{"compound": "monoclinic As2Te3(100) on a monoclinic Te2O5(10-1) substrate, lattice match 2", "method": "ML-r2SCAN+rVV10 with HSE06 band edges", "valence offset (film less substrate) [eV]": 2.52}